{"formula": "monoclinic La3In5S12(001) surface", "sg": "P2_1/m", "case": "from the bulk band edges", "xc": "ML-HSE06 hybrid DFT", "E_vac − E_VBM [eV]": 6.63}
{"formula": "Ni15PdSi8O32", "sg": "C2/m", "xc": "ML-r²SCAN+U+rVV10", "estimated VBM–CBM gap [eV]": 1.77}